{"formula": "Ca2TeP2", "sg": "Ibam", "xc": "ML-DFT-r2SCAN", "formation energy [eV per atom]": -1.14}